Surrogate-model predictions

P63/mmc lithium arsenide (0001)/F-43m copper(I) chloride (100) / ML-r²SCAN+rVV10 / work of separation: 1.02 J/m²
P63/mmc zirconium(0001)/Pm-3m ThRh3(111) / ML-r²SCAN+rVV10 / work of separation: 4.4 J/m²
Pm-3m NdCd(100) on Pnma Ru2Si(100) / ML-r²SCAN+rVV10 / work of separation: 4.6 J/m²
R-3m PdCoO2(0001)/F-43m silicon carbide (110) / ML-r²SCAN+rVV10 (remark: this method failed a lab check: work of separation) / work of separation: 4.74 J/m²
I4/mmm dysprosium oxytelluride (102)/P63mc cadmium selenide (11-20) / ML-r²SCAN+rVV10 / work of separation: 0.47 J/m²
Pm-3m TiIr3(111)/Fm-3m potassium selenide (111) / ML-r²SCAN+rVV10 (remark: this method failed a lab check: work of separation) / work of separation: 0.84 J/m²
Pmmn Cu3Sn(100)/Fm-3m Co2MnSi(110) / ML-r²SCAN+rVV10 / work of separation: 3.08 J/m²
Pbam Ru5Si3(100) on P-3m1 Sc2C(0001) / ML-r²SCAN+rVV10 / work of separation: 3.92 J/m²
Fm-3m nickel(111)/C2/m niobium diarsenide (001) / ML-r²SCAN+rVV10 / work of separation: 3.69 J/m²
P63/mmc AuSn(0001)/I4/mcm copper dialuminide (101) / ML-r²SCAN+rVV10 / work of separation: 2.47 J/m²
Pm-3m Ti3InN(100)/I4/mcm ditungsten boride (101) / ML-r²SCAN+rVV10 / work of separation: 4.29 J/m²
R-3m barium hexafluoronickelate(IV) (10-10)/P-3m1 praseodymium oxysulfide (0001) / ML-r²SCAN+rVV10 / work of separation: 1.52 J/m²
titanium(0001) on Al-terminated Ti2AlN(0001) (211 MAX type) / ML-r²SCAN+rVV10 (remark: this method has passed no lab check, and failed one on pairs that react) / work of separation: 3.92 J/m²
P21/m molybdenum ditelluride (001)/P-6m2 molybdenum phosphide (10-11) / ML-r²SCAN+rVV10 / work of separation: 1.35 J/m²
F-43m ZnSe(110) on I-42d ZnGeAs2(110) / ML-r²SCAN+rVV10 / work of separation: 1.25 J/m²
P63/mmc Pm(0001)/Fm-3m potassium fluoride (100) / ML-r²SCAN+rVV10 (remark: this method failed a lab check: work of separation) / work of separation: 0.44 J/m²